Machine-learning estimates, not calculations

{"compound": "m-HfO2", "system": "Nb_{Hf}–Li_{i} center", "method": "surrogate HSE06", "remark": "shallow levels aren't counted", "(2-/-) thermodynamic transition level above the valence band edge [eV]": 5.66}